## ZrSb (P213), (100) surface
ML-r2SCAN results
work function: 3.98 eV

## SrGa2Ge2Sb2 (#166)
ML-r2SCAN+rVV10 results
B_0: 53 GPa

## amorphous Ag9In16Se75
ML-r2SCAN+rVV10 results
remark: a learned potential made the glass
Young modulus: 24.5 GPa

## selenium(II) chloride(011) (#19)
ML-r2SCAN results
E_vac − E_VBM: 6.63 eV

## Ho2OSeF2 (#176), Mg_Ho defect, in the growth that favours it most
ML-r2SCAN with HSE06 band edges results
remark: further charges may be stable
formation energy (E_F = E_g/2): 0.87 eV

## tetragonal HgCdTe2 (001) [zincblende (100)] on top of cubic thallium hexachloroplatinate (100)
ML-r2SCAN+rVV10 with HSE06 band edges results
VBO (HgCdTe2 − Tl2PtCl6): 1.98 eV

## Ag2TiTeO6 (#146)
ML-r2SCAN+rVV10 results
modulus of rigidity (G): 20.7 GPa

## LiSnBi2Sb (#166)
ML-r2SCAN+rVV10 results
modulus of rigidity (G): 20.4 GPa

## YSc0.75In0.25O3/strontium zirconate interface grown on GdScO3(001)
an ML model of a dielectric-dependent hybrid with spin–orbit coupling results
remark: this method failed a lab check
CBO (SrZrO3 − YSc0.75In0.25O3): -1.25 eV

## ZrNi on top of AlGaN2 (0001)
ML-r2SCAN results
interfacial energy per unit area (γ_int): -0.21 J m⁻²

## Pm2Al5H9O15 (R3)
ML-r2SCAN+U results
remark: without LO-TO splitting
highest-frequency Γ mode without LO–TO splitting: 3381 1/cm

## C14H10O2Cl2Br2 (P-1)
ML-r2SCAN+rVV10 results
formation energy per atom: -0.14 eV atom⁻¹